ML-r2SCAN predicts that Rh₂Ga₉ (I4/m) has an ωp of 3.57 eV.

ML-HSE06 predicts that WH₆N₂ (Pbam) has an estimated band gap Eg of 2.28 eV.

ML-r2SCAN predicts that Hg₂CdMgSeS₃ (Cm) has an E_f of -0.72 eV per atom.

ML-r2SCAN+rVV10 gives the KYS₂(101̄1)/Ba₃P₂O₈(0001) interface (remark: this method failed a lab check) an ideal work of separation (W_sep) of 0.35 J m⁻².

ML-r2SCAN predicts that Sc8V3Sn9F16 (P-3m1) has an ωp of 3.67 eV.

ML-r2SCAN gives ordered Li₃Sb₀.₅As₀.₅ (Ccce) an optical dielectric constant of 7.27.

ML-r2SCAN gives Ba₂TmTaO₆ (P2₁/c) (T = 300 K) a lattice thermal conductivity without isotope scattering of 2.46 W m⁻¹ K⁻¹.

ML-r2SCAN with HSE06 band edges gives the Al_{Sn} defect in Tb₃CuSnS₇ (P6₃) (defect formation energy minimized over growth conditions) (remark: further charges may be stable) a ΔHf (EF = E_VBM + Eg/2) of 0.04 eV.

ML-r2SCAN predicts that KHoF₄ (P4/mmm) has an average lattice thermal conductivity κL at 300 K without isotope scattering (Boltzmann transport equation, r2SCAN) of 4.7 W m⁻¹ K⁻¹.

ML-r2SCAN gives the (001) surface plane of Na₄Zn₃S₅ (Pnma) a VBM depth below vacuum of 4.08 eV.

ML-r2SCAN predicts that Fr4SmMg5H17 (Cm) (at 300 K) has a lattice thermal conductivity without isotope scattering of 2.49 W m⁻¹ K⁻¹.

ML-r2SCAN+rVV10 gives the La₂BiO₂(103)/Bi₂Te₂S(0001) interface (remark: this method failed a lab check) an ideal work of separation (W_sep) of 0.50 J m⁻².

ML-r2SCAN with HSE06's shift gives amorphous 86Nb₂O₅·14Ga₂O₃ (remark: a learned potential made the glass; this method failed a lab check) an estimated Tauc gap energy ET of 4.21 eV.

ML-r2SCAN gives the (212) surface plane of PuWC₂ (Pnma) a workfunction of 3.35 eV.

ML-r2SCAN gives the (103) surface plane of Y₇Ir₂Te₂ (Imm2) a surface energy per unit area of 0.87 J m⁻².

ML-HSE06 predicts that CsCaCdI₉ (C2/m) has an estimated band gap Eg of 2.14 eV.

ML-r2SCAN+rVV10 with HSE06 band edges predicts that Au on Al's site in Zn3Al2S6 (C2) (remark: further charges may be stable) has a charge-state transition level (1+/0) referenced to the VBM of 0.66 eV.

ML-r2SCAN gives the (110) surface plane of Ti₁₂Cd₂B₁₇Pb₂ (I4̄m2) a workfunction of 4.22 eV.

ML-r2SCAN predicts that an isolated Ru impurity in fcc Ag has a heat of solution with respect to the pure elemental solute of 2.03 eV.

ML-r2SCAN gives crystalline ReZr on amorphous ZrO2 with 4.5 O/nm² between them (remark: a learned potential made the glass) an unrelaxed work of adhesion of 4.20 J m⁻².

ML-r2SCAN+rVV10 predicts that Pd(111)/N-terminated Ta₂N(112̄1) (ε-Fe2N structure) (remark: this method failed a lab check) has a separation work of 3.05 J m⁻².

ML-r2SCAN with HSE06 band edges predicts that the SiGe(100)–Nb₂AlC interface (remark: this method failed a lab check) has a barrier height ΦBn of 0.51 eV.

ML-r2SCAN gives RbLiAlF₅ (C2/c) a static dielectric constant of 5.74.

ML-RPBE predicts that the (101̄0) surface plane of HfTa₂ (P6₃/mmc) has a RPBE-calculated adsorption energy E_ads for OH of -2.20 eV.